{"formula": "ordered Sn0.5Si0.5O2", "sg": "Pnma", "case": "Fe_Sn center, growth conditions giving the lowest defect formation energy", "xc": "ML-r²SCAN with HSE06 band edges", "remark": "further charges may be stable", "formation energy with Fermi level in mid gap [eV]": 1.41}
{"formula": "orthorhombic W2C(010) contact on rhombohedral GeSb2Te4(0001)", "xc": "ML-r²SCAN+rVV10 with HSE06 band edges", "remark": "this method failed a lab check", "electron barrier [eV]": 0.04}
{"formula": "amorphous Al53C36N11 (2.359 g/cm3)", "xc": "ML-r²SCAN+rVV10", "remark": "a learned potential made the glass", "Young's modulus [GPa]": 191}
{"formula": "Ni2ScNbO6", "sg": "R3", "xc": "ML-r²SCAN+U", "bulk modulus [GPa]": 188}
{"formula": "BaTiO3", "sg": "Pm-3m", "case": "Ba migration by the interstitial mechanism, charge: 2, path: the easiest", "xc": "ML-HSE06 on a learned potential's paths", "migration barrier [eV]": 0.42}
{"formula": "KGaHf2O6", "sg": "Cmcm", "xc": "ML-r²SCAN+rVV10", "mean electron mass [electron masses]": 0.57}
{"formula": "Ag3IrI2F6", "sg": "C2/m", "xc": "ML-PBEsol", "shear modulus [GPa]": 7.7}
{"formula": "Mg3HfO5", "sg": "Cmcm", "xc": "ML-HSE06", "predicted band gap [eV]": 5.08}
{"formula": "KNb3O8 (potassium triniobate)", "sg": "C2/m", "xc": "ML-HSE06", "predicted band gap [eV]": 4.16}
{"formula": "C14H42CdN4O16", "sg": "C2", "xc": "ML-HSE06", "electronic permittivity": 2.33}
{"formula": "Zn2MgIr2AuAl2", "sg": "P-4m2", "xc": "ML-r²SCAN", "predicted band gap [eV]": 0.00}
{"formula": "(111)-oriented C10H13O11La surface", "sg": "P-1", "case": "from the bulk band edges", "xc": "ML-HSE06", "ionization potential [eV]": 6.98}
{"formula": "single-layer BiOBr in contact with Ti(0001)", "xc": "ML-r²SCAN+rVV10 with HSE06 band edges", "remark": "this method failed a lab check", "electron barrier [eV]": -0.28}
{"formula": "NdAlO3 (neodymium aluminate)", "sg": "Pnma", "case": "(121)-oriented surface, from the bulk band edges", "xc": "ML-r²SCAN+U", "remark": "4f levels left out", "ionization potential [eV]": 7.11}
{"formula": "P42/mnm TiO2(110) on I4/mmm Sr2ZnN2(001)", "xc": "ML-r²SCAN+rVV10 with HSE06 band edges", "valence offset (film less substrate) [eV]": -2.55}
{"formula": "K2ZnCrF7", "sg": "Imma", "xc": "ML-r²SCAN", "predicted band gap [eV]": 3.25}
{"formula": "amorphous 66.3SiO2–14.3B2O3–19.4HfO2 (mol%)", "xc": "ML-r²SCAN+rVV10", "remark": "a learned potential made the glass", "formation energy [eV/atom]": -2.97}
{"formula": "ordered In0.5Ga0.5N", "sg": "Pmc21", "case": "Mg_In center", "xc": "ML-DD-RSH-CAM", "remark": "further charges may be stable", "transition level above valence band (0/-1) [eV]": 0.18}
{"formula": "amorphous Sb31Ge4Te48Se17", "xc": "ML-r²SCAN", "remark": "a learned potential made the glass", "static dielectric constant": 39.6}
{"formula": "(001)-oriented AgScSi2O6 surface", "sg": "C2/c", "case": "from the bulk band edges", "xc": "ML-r²SCAN", "ionization potential [eV]": 6.49}
{"formula": "Rb3In3RhO8", "sg": "R-3m", "xc": "ML-r²SCAN", "hole mass [m_e]": 3.5}
{"formula": "amorphous Si63C30O7 (2.424 g/cm3)", "xc": "ML-r²SCAN+rVV10", "remark": "a learned potential made the glass", "Young's modulus [GPa]": 155}
{"formula": "Ti8TaN7", "sg": "P-6m2", "xc": "ML-r²SCAN", "resistivity at 300 K [μΩ cm]": 38.3}
{"formula": "cubic ZnGa2O4(100)/orthorhombic CaPtO3(011) heterointerface", "xc": "ML-r²SCAN+rVV10 with HSE06 band edges", "valence offset (film less substrate) [eV]": -1.68}
{"formula": "MnNbSb24Ru8", "sg": "P63/m", "xc": "ML-r²SCAN", "bulk modulus [GPa]": 105}
{"formula": "C (carbon)", "sg": "P63/mmc", "case": "dilute limit of Mn doping", "xc": "ML-r²SCAN+rVV10", "heat of solution from its element [eV]": 5.04}
{"formula": "(001)-oriented IrPd2As6 surface", "sg": "Pbca", "xc": "ML-RPBE", "adsorption energy of H by RPBE [eV]": -0.12}
{"formula": "Ti2GaC", "sg": "P63/mmc", "xc": "ML-r²SCAN", "mean linear thermal expansion at 300 K [ppm/K]": 7.3}
{"formula": "FeCo2Ge2", "sg": "Pnma", "xc": "ML-PBEsol", "resistivity at 300 K [μΩ cm]": 41.2}
{"formula": "Ca2PtHfSi2O10", "sg": "P-1", "case": "at 300 K", "xc": "ML-r²SCAN", "isotopically pure lattice thermal conductivity [W/(m K)]": 2.97}
{"formula": "(0001)-oriented Cs2AuY2 surface", "sg": "P3m1", "xc": "an ML model of the study of adsorption in HSE06 (starting from r²SCAN+rVV10's structures)", "adsorption energy of O by HSE06 [eV]": -1.60}
{"formula": "Cu3MoO3", "sg": "P4mm", "xc": "ML-r²SCAN", "shear modulus [GPa]": 37.7}